A fitted model's guesses for known or invented materials (not first-principles results)

We ran ML-r²SCAN+rVV10 on a-SiO2–Ga2O3–TiO2–SrO (32.4 mol% SiO2, 15.6 mol% Ga2O3, 31.2 mol% TiO2, 20.8 mol% SrO) (remark: a learned potential made the glass) and found that its density (d) is 3.74 g/cm³.
When a-Ge31As10Te13Se46 (at.%) is calculated with ML-r²SCAN+rVV10 (remark: a learned potential made the glass), the density (d) is 4.59 g/cm³.
When a-P2O5–TiO2 (88.7 mol% P2O5, 11.3 mol% TiO2) is calculated with ML-r²SCAN+rVV10 (remark: a learned potential made the glass), the density (d) is 2.64 g/cm³.
We ran ML-r²SCAN+rVV10 on amorphous As6Te59Sb35 (remark: a learned potential made the glass) and found that its density (d) is 5.84 g/cm³.
When a-Ta2O5–SiO2 (49.3 mol% Ta2O5, 50.7 mol% SiO2) is calculated with ML-r²SCAN+rVV10 (remark: a learned potential made the glass), the density (d) is 5.72 g/cm³.
When amorphous Ge25Sb42S33 is calculated with ML-r²SCAN+rVV10 (remark: a learned potential made the glass), the density (d) is 4.76 g/cm³.
We ran ML-r²SCAN+rVV10 on a-SiO2–GeO2–Nb2O5 (67.4 mol% SiO2, 22.1 mol% GeO2, 10.5 mol% Nb2O5) (remark: a learned potential made the glass) and found that its density (d) is 2.86 g/cm³.
When amorphous Se45Mo35As20 oxide is calculated with ML-r²SCAN+rVV10 (remark: a learned potential made the glass), the density (d) is 4.43 g/cm³.
When amorphous Ni71Zr29 oxide is calculated with ML-r²SCAN+rVV10 (remark: a learned potential made the glass), the density (d) is 5.67 g/cm³.
When a-TeO2–Ta2O5–HfO2 (57.3 mol% TeO2, 17 mol% Ta2O5, 25.7 mol% HfO2) is calculated with ML-r²SCAN+rVV10 (remark: a learned potential made the glass), the density (d) is 6.72 g/cm³.
We ran ML-r²SCAN+rVV10 on a-SnO2-GeO2-TiO2 (molar ratio 84:9:7) (remark: a learned potential made the glass) and found that its density (d) is 6.23 g/cm³.
We ran ML-r²SCAN+rVV10 on a-In15Ge10Si37Te38 (at.%) (remark: a learned potential made the glass) and found that its density (d) is 4.77 g/cm³.
We ran ML-r²SCAN+rVV10 on a-Na2O–ZrO2 (51.5 mol% Na2O, 48.5 mol% ZrO2) (remark: a learned potential made the glass) and found that its density (d) is 3.71 g/cm³.
We ran ML-r2SCAN meta-GGA on Zr50W39Si11 metallic glass (at.%) (remark: a learned potential made the glass) and found that its density (d) is 10.38 g/cm³.
When a-Si50S40Te10 is calculated with ML-r²SCAN+rVV10 (remark: a learned potential made the glass), the density (d) is 2.48 g/cm³.
When amorphous Ge50Sb5Se24Te21 is calculated with ML-r²SCAN+rVV10 (remark: a learned potential made the glass), the density (d) is 5.21 g/cm³.